Rough figures, taken from calculations and perturbed at random.

We consider interstitial K (K_i) diffusion in Al2O3 (C2/m, θ-phase, q=+1), for which the approximate r²SCAN activation barrier for 3D migration (upper bound) is 3.3 eV.
Result for interstitial Sn (Sn_i) diffusion in GeO2 (P3_121, α-quartz, q=+4) (remark: r2SCAN's barrier changed by -0.35 eV from the smaller supercell to the larger, so it may not be converged in the cell's size), approximate r²SCAN level, activation barrier for 3D migration (upper bound): 0.8 eV.
Approximate HSE06 predicts the migration barrier for 3D diffusion for interstitial Au (Au_i) diffusion in C (Fd-3m, diamond-cubic, q=+1) to be about 4.68 eV.
What does approximate HSE06 give for the (2+/+) defect level above the top of the valence band of P on Ge's site next to Sb on Si's site in zinc-blende SiGe (F-43m, an ordered alloy) (remark: P_Ge–Sb_Si(+2) can rearrange into a lower defect)? about 0.70 eV.
